Surrogate-model predictions

We ran ML-DFT-HSE06 on the Lu_Hf–Mo_Hf center in monoclinic hafnium oxide and found that its binding energy for neutral pair from neutral constituents (energy cost of separating the pair) is 3.05 eV.